These calculated values have been blurred a little, so none is exact

approximate HSE gives a vacancy of O next to interstitial H in monoclinic ZrO2 (space group P21/c) (remark: the atom fills the vacancy) a binding energy (positive if they attract) (between neutral defects) of 2.89 eV.
approximate HSE gives F on O's site next to La on Hf's site in monoclinic HfO2 (space group P21/c) a transition level above valence band (+1/0) of 0.97 eV.
approximate HSE gives Hf on Al's site next to Si on Al's site in theta-Al2O3 (space group C2/m) a transition level above valence band (+2/0) of 4.58 eV.
approximate HSE gives a nearest-neighbor Sc<sub>Ga</sub>–H<sub>i</sub> pair in alpha-gallium nitride a binding energy (positive if they attract) (Sc_Ga(0) + H_i(+1) → Sc_Ga–H_i(+1)) of 0.35 eV.
approximate HSE predicts that O on C's site next to a vacancy of C in 4H-SiC (space group P63mc) has a binding energy (positive if they attract) (Fermi level at mid-gap) of 1.2 eV.